Crystal, Method, Remark, Elastic modulus (E) [GPa]
amorphous Ta10As3Se87, ML-r2SCAN+rVV10, a learned potential made the glass, 15.1
"amorphous B:H (20 at.% H, ρ = 2.713 g/cm³)", ML-r2SCAN+rVV10, a learned potential made the glass, 494
amorphous Ge-Sn-Zn-Nb-O (cation ratio Ge:Sn:Zn:Nb = 35:27:20:18), ML-r2SCAN+rVV10, a learned potential made the glass, 86
amorphous Ta62Zr17W13N8 oxide, ML-r2SCAN+rVV10, a learned potential made the glass, 82
"amorphous Si0.329B0.353C0.318:H (15 at.% H, ρ = 1.835 g/cm³)", ML-r2SCAN+rVV10, a learned potential made the glass, 104
amorphous P38La37Si25 oxide, ML-r2SCAN+rVV10, a learned potential made the glass, 62
amorphous Si30.9La4.6O56.1N8.4, ML-r2SCAN+rVV10, a learned potential made the glass, 82
amorphous Ti-Lu-Hf-O (cation ratio Ti:Lu:Hf = 73:15:12), ML-r2SCAN+rVV10, a learned potential made the glass, 126
amorphous Si45Au42Ti13 oxide, ML-r2SCAN+rVV10, a learned potential made the glass, 58
amorphous Si-Li-Na-O (cation ratio Si:Li:Na = 59:28:13), ML-r2SCAN+rVV10, a learned potential made the glass, 61
amorphous La62Ti23Zr11Sr4 oxide, ML-r2SCAN+rVV10, a learned potential made the glass, 89
amorphous Nb-Al-Sc-O (cation ratio Nb:Al:Sc = 40:38:22), ML-r2SCAN+rVV10, a learned potential made the glass, 113
amorphous Zn-La-Si-Sn-O (cation ratio Zn:La:Si:Sn = 33:30:25:12), ML-r2SCAN+rVV10, a learned potential made the glass, 85
amorphous Si28.4Mg12.1B2.6O25N31.9, ML-r2SCAN+rVV10, a learned potential made the glass, 158
amorphous C57P14H22Ti7 at 2.382 g/cm³, ML-r2SCAN+rVV10, a learned potential made the glass, 203
amorphous Zr60Pd26La14 oxide, ML-r2SCAN+rVV10, a learned potential made the glass, 111
amorphous Si30.1Ti9.5O22.3N38, ML-r2SCAN+rVV10, a learned potential made the glass, 169
amorphous Si-Ba-Te-Pb-O (cation ratio Si:Ba:Te:Pb = 35:25:22:18), ML-r2SCAN+rVV10, a learned potential made the glass, 41.0
amorphous Y-La-Ti-O (cation ratio Y:La:Ti = 65:24:11), ML-r2SCAN+rVV10, a learned potential made the glass, 103
amorphous Si57Al36B7 oxynitride with 70% N, ML-r2SCAN+rVV10, a learned potential made the glass, 203
"amorphous Te-S-Al-P (19 at.% S, 13 at.% Al and 9 at.% P, balance Te)", ML-r2SCAN+rVV10, a learned potential made the glass, 21.7
"amorphous As-Zn (31 at.% Zn, balance As)", ML-r2SCAN+rVV10, a learned potential made the glass, 45.2
"amorphous S-Sb (26 at.% Sb, balance S)", ML-r2SCAN+rVV10, a learned potential made the glass, 16.9
amorphous Zr73As18Ca9 oxide, ML-r2SCAN+rVV10, a learned potential made the glass, 115